Estimates from a network trained on simulations for real and hypothetical materials:

* Rh2ZrGa (I4/mmm): ML-r²SCAN DOS at EF 0.27 per eV per atom
* zirconium sulfide (Zr₆S) (P-31m): ML-r²SCAN (remark: probably metallic, and in good metals electrons carry most of the heat) minimum lattice thermal conductivity 0.73 W/m-K
* V₂Pd₉Zn intermetallic (P4/mmm): ML-r²SCAN V/N 15 Å³/atom
* Sr₆Cd₃Mo₂WO₁₈ (P2₁3), T = 300 K: ML-r²SCAN median heat-carrier MFP 15 nm
* LaYZnIn (F-43m): ML-r²SCAN T_Debye 240 K
* sodium zirconium chromium nitride (Na₄Zr₁₅Cr₃N₂₀) (C2/m): ML-r²SCAN net magnetic moment μ 0.00 Bohr magnetons per atom
* Si₃CuB₃ (Cmcm): ML-r²SCAN imaginary part of the interband dielectric function at 3 eV 16
* Au₁₆H₁₀SrN₆S₂ (P-1): ML-r²SCAN+rVV10 Young's modulus 36 GPa
* Sc₄C₂SbTe (P-6m2): ML-r²SCAN bulk modulus 103 GPa
* lanthanum germanide (La₃Ge₅) (R-3m): ML-r²SCAN visible light transmittance of a 10 nm film 24 %
* Sr₂(BaO₃)(BaO₄) (Cm), T = 300 K: ML-r²SCAN lattice thermal diffusivity αL 0.9 mm²/s
* O (R-3m): ML-r²SCAN+rVV10 ρ 2.1 g/cc
* Ga₅Cu intermetallic (P4/mmm): ML-r²SCAN N(EF) 0.34 per eV per atom
* C₁₀H₁₁N₃O₂ (P-1): ML-r²SCAN+rVV10 energy separation to the next conduction band 0.1 eV
* CaMgMnF6 (P-31c): ML-r²SCAN+U Young's modulus 94 GPa
* Na₂PSe₂S (C2/m), T = 300 K: ML-r²SCAN+rVV10 lattice thermal conductivity along the c axis 0.9 W/m-K
* Li₂CdPtSe₂S₂ (C2): ML-r²SCAN+rVV10 and r²SCAN maximum piezoelectric energy-harvesting figure of merit (FOM) 1.1 GPa
* rubidium molybdenum selenide (RbMo₆Se₈) (R-3): ML-r²SCAN imaginary part of the interband dielectric function at 5 eV 10
* Pb2(CN2)Cl2 (Cmmm): ML-r²SCAN shifted to the HSE06 gap n∞ 2.2
* SrCaInO₃F (P-1), T = 300 K: ML-r²SCAN+U Wigner coherence term as a percentage of total κL 19
* Cs₂U₃O₈(IO₃)₄ (P-1): ML-r²SCAN energy separation between the two highest valence bands 0.03 eV
* Si₃₁.₃Zr₃.₁O₅₉N₆.₆ glass: ML-r²SCAN with HSE06's shift (remark: a learned potential made the glass; this method failed a lab check) refractive index n at λ = 633 nm 1.58
* Sr2CuFO3S (R3m): ML-r²SCAN+rVV10 Young's modulus 75 GPa
* Ta12Al3C8 (P63/mcm): ML-r²SCAN imaginary part of the interband dielectric function at 2 eV 26